ML-r²SCAN with HSE06 band edges gives C on the O site (CO) in tetragonal Sr2GaNbO6 (space group I4/m) (at the allowed chemical potentials that minimize its formation energy) (remark: further charges may be stable) a charge-state +1 formation energy (EF at the VB maximum) of 1.97 eV.
ML-r²SCAN+rVV10 with HSE06 band edges predicts that F on the Se site (FSe) in monoclinic arsenic triselenide (As2Se3) (space group C2/m) (at the allowed chemical potentials that minimize its formation energy) (remark: further charges may be stable) has a charge-state +1 formation energy (EF at the VB maximum) of 0.22 eV.
ML-r²SCAN with HSE06 band edges predicts that Sc on K's site in KNa2BO3 (space group Pmmn) (in the growth that favours it most) (remark: further charges may be stable) has a charge-state +1 formation energy (EF at the VB maximum) of -0.08 eV.
ML-r²SCAN with HSE06 band edges predicts that S on the P site (SP) in tetragonal MgP2 (space group P4_32_12) (at the allowed chemical potentials that minimize its formation energy) (remark: further charges may be stable) has a charge-state +1 formation energy (EF at the VB maximum) of 0.80 eV.
ML-r²SCAN with HSE06 band edges gives Ti on Al's site in CaAl2S4 (space group Fddd) (in the growth that favours it most) (remark: further charges may be stable) a charge-state +1 formation energy (EF at the VB maximum) of -1.41 eV.
ML-r²SCAN with HSE06 band edges predicts that Zr on the Y site (ZrY) in monoclinic Ba2Y2O5 (space group C2/m) (at the allowed chemical potentials that minimize its formation energy) (remark: further charges may be stable) has a charge-state +1 formation energy (EF at the VB maximum) of -2.78 eV.
ML-r²SCAN with HSE06 band edges predicts that N on the S site (NS) in monoclinic Sr2P2S6 (space group P2_1/c) (at the allowed chemical potentials that minimize its formation energy) (remark: further charges may be stable) has a charge-state +1 formation energy (EF at the VB maximum) of 1.79 eV.
ML-r²SCAN with HSE06 band edges gives O on the N site (ON) in triclinic Be4Si2BPN8 (space group P1) (at the allowed chemical potentials that minimize its formation energy) (remark: further charges may be stable) a charge-state +1 formation energy (EF at the VB maximum) of -1.75 eV.
ML-r²SCAN with HSE06 band edges predicts that Ge on the As site (GeAs) in cubic aluminum arsenide (AlAs) (space group F-43m) (at the allowed chemical potentials that minimize its formation energy) (remark: further charges may be stable) has a charge-state +1 formation energy (EF at the VB maximum) of 1.06 eV.
ML-r²SCAN with HSE06 band edges predicts that a H interstitial (H_i) in rhombohedral RbZn2(AlO3)Cl2 (space group R32) (at the allowed chemical potentials that minimize its formation energy) (remark: further charges may be stable) has a charge-state +1 formation energy (EF at the VB maximum) of -1.63 eV.
ML-r²SCAN+rVV10 with HSE06 band edges predicts that a Se-on-Na antisite (SeNa) in tetragonal Na4SnSe4 (space group P-42_1c) (at the allowed chemical potentials that minimize its formation energy) (remark: further charges may be stable) has a charge-state +1 formation energy (EF at the VB maximum) of 0.48 eV.
ML-r²SCAN with HSE06 band edges gives a Co interstitial (Co_i) in rhombohedral lanthanum oxyfluoride (LaOF) (space group R-3m) (at the allowed chemical potentials that minimize its formation energy) (remark: further charges may be stable) a charge-state +1 formation energy (EF at the VB maximum) of -0.46 eV.
ML-r²SCAN with HSE06 band edges gives interstitial Li in Sr2VN3 (space group C2/c) (in the growth that favours it most) (remark: further charges may be stable) a charge-state +1 formation energy (EF at the VB maximum) of -1.04 eV.
ML-r²SCAN with HSE06 band edges gives a Sc-on-Sr antisite (ScSr) in monoclinic Sr5Sc6O14 (space group P2_1/c) (at the allowed chemical potentials that minimize its formation energy) (remark: further charges may be stable) a charge-state +1 formation energy (EF at the VB maximum) of -2.79 eV.
ML-r²SCAN with HSE06 band edges gives N on the S site (NS) in orthorhombic Ca2AgBiS4 (space group Fmm2) (at the allowed chemical potentials that minimize its formation energy) (remark: further charges may be stable) a charge-state +1 formation energy (EF at the VB maximum) of 4.14 eV.
ML-r²SCAN with HSE06 band edges gives Cl on the O site (ClO) in monoclinic NaCaMoO3(OH) (space group P2_1) (at the allowed chemical potentials that minimize its formation energy) (remark: further charges may be stable) a charge-state +1 formation energy (EF at the VB maximum) of -1.22 eV.
ML-r²SCAN with HSE06 band edges predicts that a H interstitial (H_i) in monoclinic SrCa5O6 (space group C2/m) (at the allowed chemical potentials that minimize its formation energy) (remark: further charges may be stable) has a charge-state +1 formation energy (EF at the VB maximum) of -1.23 eV.
ML-r²SCAN+rVV10 with HSE06 band edges gives a H interstitial (H_i) in tetragonal Sr4SbAsO (space group I4mm) (at the allowed chemical potentials that minimize its formation energy) (remark: further charges may be stable) a charge-state +1 formation energy (EF at the VB maximum) of 0.47 eV.
ML-r²SCAN with HSE06 band edges predicts that interstitial H in Mg2C3 (space group Pnnm) (in the growth that favours it most) (remark: further charges may be stable) has a charge-state +1 formation energy (EF at the VB maximum) of 0.37 eV.
ML-r²SCAN with HSE06 band edges predicts that a H interstitial (H_i) in tetragonal Ag2BeGeSe4 (space group I-4) (at the allowed chemical potentials that minimize its formation energy) (remark: further charges may be stable) has a charge-state +1 formation energy (EF at the VB maximum) of 0.68 eV.
ML-r²SCAN with HSE06 band edges gives a H interstitial (H_i) in orthorhombic barium fluoride (BaF2) (space group Pnma) (at the allowed chemical potentials that minimize its formation energy) (remark: further charges may be stable) a charge-state +1 formation energy (EF at the VB maximum) of -3.11 eV.
ML-r²SCAN with HSE06 band edges gives interstitial Cu in AgCuSe (space group Pnma) (in the growth that favours it most) (remark: further charges may be stable) a charge-state +1 formation energy (EF at the VB maximum) of 0.40 eV.
ML-r²SCAN with HSE06 band edges predicts that Ho on the Ca site (HoCa) in orthorhombic calcium selenogallate (CaGa2Se4) (space group Fddd) (at the allowed chemical potentials that minimize its formation energy) (remark: further charges may be stable) has a charge-state +1 formation energy (EF at the VB maximum) of -1.07 eV.
ML-r²SCAN+rVV10 with HSE06 band edges predicts that Al on the Mg site (AlMg) in tetragonal BaMgBiF (space group P4/nmm) (at the allowed chemical potentials that minimize its formation energy) (remark: further charges may be stable) has a charge-state +1 formation energy (EF at the VB maximum) of -0.62 eV.